# A fitted model's guesses (not simulated directly)

ML-r2SCAN+rVV10 run on Zr4AuBiS2 (P2/m) finished: optical reflectivity R at 650 nm = 53 %
ML-r²SCAN run on Y₃Mg₃Rh₂Cu (P6̄2m) finished: worst-axis resistivity scaling figure of merit ρ0 × λ = 26 ×10⁻¹⁶ Ω m²